{"formula": "InRuTe4", "sg": "P2/m", "xc": "ML-r2SCAN meta-GGA", "ρ [g/cm3]": 7.23}
{"formula": "C18H10Cl2Cu2Se2", "sg": "P-1, no. 2", "xc": "ML-r2SCAN+rVV10", "electron effective mass m_n* (density of states) [m_e]": 5.7}
{"formula": "LiO2", "sg": "Pnnm, no. 58", "case": "calculated at 300 K", "xc": "ML-r2SCAN meta-GGA", "upper cut-off frequency enclosing 90% of the integrated spectral thermal conductivity κ(ω) [1/cm]": 254}
{"formula": "SnK5As3", "sg": "C2/c, no. 15", "xc": "ML-r2SCAN meta-GGA", "estimated E_g (with SOC) [eV]": 0.77}
{"formula": "SrLa2PtO5", "sg": "P4/mbm", "xc": "ML-r2SCAN meta-GGA", "estimated a_V (lowest direct gap) [eV]": -2.08}
{"formula": "InAsS", "sg": "Pnna, no. 52", "xc": "ML-r2SCAN + spin-orbit coupling", "conduction-electron spin splitting [meV]": 0.0}
{"formula": "LiF", "sg": "P63mc", "xc": "ML-r2SCAN meta-GGA", "estimated bandgap volume deformation potential α_V [eV]": -5.46}
{"formula": "YPd6P4", "sg": "P-6m2", "xc": "ML-r2SCAN meta-GGA", "imaginary part of the interband dielectric function at 0.75 eV": 53}